Estimates, from a fitted model

Columns: ML-estimated average atomic volume [Å³]; ML-estimated room-temperature thermal conductivity [W/(m K)]
GaO4PH9Br5 | 16.3 1.0
SbH4NS2 | 14.8 1.5
H6C5N2Cl2O2 | 11.3 2.5
ErGe2Rh3 | 16.2 17
ReTe2F12 | 15.2 1.0
Y3NaO6 | 13.6 3.2
Ga2BH2BrO6 | 12.1 2.4
Ni2Sb | 14.1 30
Ba2Ni3H10 | 10.3 18
Sr5Sn4Rh2 | 29 4.5
NdBIr4 (P6/mmm) | 15.3 13
I3H3B4O8F | 14.5 1.7
Mg2Fe(PO4)2 | 12.1 2.9
SbF5 | 15.1 2.6
Al3CrCu13S16 | 18.0 2.7
PrAl4Mn | 18.2 6.6
Br2C4FeN4 | 20 2.8
LiAuCl4 | 24 1.2
Ba6Sr4Cu3F26 | 15.7 1.4
CrSn2H12Br3N2 | 13.8 1.0
YPSe2S8 | 26 1.3
Rb3Sm3P4S16 | 26 0.9
In4CO4 (Cmc21, No. 36) | 17.3 6.3
Sm3Si2Ge4 | 21 13